Surrogate-model predictions

3C-SiC, one As atom in place of a host Si atom adjacent to the C monovacancy by estimated HSE06 -> binding energy at E_F = the valence band's top -0.4 eV